Compound  Space group  Functional  F$_{vib}$ including zero-point energy at 298 K [meV per atom]
Na$_4$MnO$_4$(OH)  Pnma  ML-r²SCAN  46
Sr$_2$ScVO$_6$  Fm-3m  ML-r2SCAN+U  27
SrCuBi3  I4mm  ML-r²SCAN  -86
MgGa2As2O7  R32  ML-r²SCAN  39
Mn$_2$V$_2$O$_7$  P1  ML-r2SCAN+U  40
GaSbO$_4$  Pnc2  ML-r²SCAN  56
Ce$_3$NiSiS$_7$  P6$_3$  ML-r²SCAN  -7
Sr$_2$CuO$_2$IBr  I4mm  ML-r2SCAN+U  -18
RbFe(HPO$_3$)$_2$  P6$_3$mc  ML-r2SCAN+U  86
Cr$_3$S$_4$  C2/m  ML-r2SCAN+rVV10  11
rhombohedral nickel fluosilicate  R3̄  ML-r2SCAN+U  47
BaTeO$_4$  P6$_3$mc  ML-r²SCAN  27
Cs$_2$AuCl$_3$  R3m  ML-r2SCAN+rVV10  -74
Pb$_6$MoO$_6$(AlO$_3$)$_2$  P2/m  ML-r2SCAN+rVV10  13
InGeTe3  R-3  ML-r2SCAN+rVV10  -58
TiGeO4  C2/c  ML-r²SCAN  58
TlMgCl$_3$  Pnma  ML-r2SCAN+rVV10  -42
Sn2SeTe  Pmn21  ML-r2SCAN+rVV10  -69
Zn2Mn3O8  P1  ML-r2SCAN+U  55
AgBS$_2$  P-1  ML-r2SCAN+rVV10  6
HfNp2Ni10O14  P3  ML-r2SCAN+U  27
ZnY$_2$GeN$_4$  I-42m  ML-r²SCAN  36
CaCrF$_6$  P312  ML-r²SCAN  17
Sr$_2$La$_2$HfZrB$_2$O$_{12}$  P2$_1$  ML-r²SCAN  44